Estimates, from a fitted model

Columns: ML-estimated average atomic volume [Å³/atom]; ML-estimated melting point [K]; ML-estimated formation enthalpy [eV per atom]; ML-estimated thermal conductivity κ [W/(m K)]; ML-estimated characteristic Debye temperature [K]
barium hafnium tungsten oxide Ba₃Hf₂WO₉ 14.14, 2400, -3.32, 3.8, 430
K₂SiP₄H₂O₁₄ 12.58, 920, -2.43, 1.3, 440
P21/c Ga5P5H11S2 16.10, 560, -0.26, 4.8, 260
CrCsP₂S₈ 25.6, 1000, -0.69, 1.3, 200
erbium yttrium iron sulfide Er₀.₁Y₀.₉FeS₃ (#62) 19.45, 1500, -1.47, 1.6, 330
cesium iron chloride Cs₆FeCl₈ 36.0, 800, -2.06, 0.62, 140
Si₄Al₂Fe 14.58, 1200, -0.20, 14, 600
P₆H₃SeN₃O₂ 14.76, 640, -0.57, 2.9, 300